Predictions of a model fitted to DFT for possibly hypothetical materials (not simulated directly):

When the (0001) Lu5Al3C surface (space group #193) is calculated with ML-r2SCAN, the work function is 2.97 eV.
When the (210) surface of Na2TaWO6 (space group Fm-3m) is calculated with ML-r2SCAN, the work function is 3.30 eV.